# Machine-learning estimates for possibly hypothetical materials (not calculations)

crystal; symmetry; system; theory; result
orthorhombic Ge3Th2; Immm, no. 71; (0 1 1)-oriented surface; ML-RPBE; energy of oxygen adsorption with the revised Perdew–Burke–Ernzerhof (RPBE) functional -1.6 eV
CaPd2Al3; C2/m; (11-3) surface; ML-RPBE; energy of nitrogen adsorption with the revised Perdew–Burke–Ernzerhof (RPBE) functional -1.0 eV
rhombohedral BrF6K; R-3m, no. 166; -; ML-r²SCAN; formation energy per atom -1.6 eV per atom
tetragonal Ga5PdY; P4/mmm, no. 123; (2 1 1)-oriented surface; ML-r²SCAN; E_vac − EF 4.1 eV